ML estimates for real and hypothetical materials.

When Ga₂Al₂SbIO₉ [P1̄] is calculated with ML-DFT (r2SCAN), the electron density-of-states effective mass is 0.89 m₀. We ran ML-r²SCAN+U+rVV10 on MnTl₂I₂Br₂ [I2₁2₁2₁] and found that its electron density-of-states effective mass is 1.67 m₀. When GaAgCaF₆ [P3̄1c] is calculated with ML-DFT (r2SCAN), the electron density-of-states effective mass is 0.55 m₀. When Cr₂ScNa₃O₆ [P1] is calculated with ML-r²SCAN+U, the electron density-of-states effective mass is 6.0 m₀. When LiK₂FrI₄ [P2/m] is calculated with ML-r²SCAN+rVV10, the electron density-of-states effective mass is 0.34 m₀. We ran ML-r²SCAN+rVV10 on Cs8Be7ZnAs8 [P1] and found that its electron density-of-states effective mass is 1.35 m₀. When Bi₂GeMoO₈ [P4₂mc] is calculated with ML-DFT (r2SCAN), the electron density-of-states effective mass is 1.73 m₀. When NaRb₂BH₆ [Fm3̄m] is calculated with ML-DFT (r2SCAN), the electron density-of-states effective mass is 0.76 m₀.